| formula | theory | unrelaxed work of separation [J/m²] |
|---|---|---|
| 1L SnS in contact with Cu(110) | ML-r2SCAN+rVV10 | 1.42 |
| monolayer BiOI on Cd(10-10) | ML-r2SCAN+rVV10 | 0.30 |